Task: estimate the ML-r2SCAN on a learned potential's paths result for In migration by the interstitial mechanism in Ga7InP8 [F-43m] (charge: 3, path: the easiest).
Answer: migration barrier 0.9 eV

Task: estimate the ML-r²SCAN result for Zn6PNF6 [P4/mcc, no. 124].
Answer: mean electron effective mass 0.3 m_e

Task: estimate the ML-r²SCAN result for the Ta host with Hf solute at T = 750 K.
Answer: free energy of segregation to grain boundaries -0.4 eV

Task: estimate the ML-r²SCAN result for Zr–Ta–B–N glass (63 at.% Zr, 9 at.% Ta, 6 at.% B and 22 at.% N) (remark: a learned potential made the glass).
Answer: density 7.3 g/cm³

Task: estimate the ML-r2SCAN+rVV10 with HSE06 band edges result for single-layer MoSe2 in contact with HfN(100) (remark: this method failed a lab check).
Answer: electron barrier 0.4 eV

Task: estimate the ML-r2SCAN+rVV10 with HSE06 band edges result for a Ni(111) coating on Li2O(110).
Answer: electron barrier 3.6 eV

Task: estimate the ML-r²SCAN result for the (21-31) facet of MgNi3Ge2 [P6mm, no. 183].
Answer: work function 4.4 eV

Q: What does ML-r2SCAN+rVV10 give for NaAgSnTe2 [Pnma, no. 62]?
A: The shear modulus is 12 GPa.

Task: estimate the ML-r²SCAN result for KLiTiS3 [C2/c, no. 15].
Answer: formation energy -1.6 eV/atom

Q: What does ML-HSE give for a nitrogen atom occupying a selenium lattice site in Cd4SeS3 [Pmn21, no. 31] (remark: further charges may be stable)?
A: The transition level above valence band (+1/0) is 0.1 eV.

Task: estimate the ML-r²SCAN result for Ga in Ru at 750 K.
Answer: free energy of segregation to grain boundaries -0.5 eV

Q: What does ML-r²SCAN give for Cd in Co at 450 K?
A: The free energy of segregation to grain boundaries is -0.7 eV.